Estimates for ideal, clean interfaces

Calculations on P-3m1 Ta2C(01-11) on I41/a ZrGeO4(103) with ML-predicted r2SCAN+rVV10 (remark: this method failed a lab check: work of separation) yield an ideal work of separation (W_sep) of 2.56 J/m^2.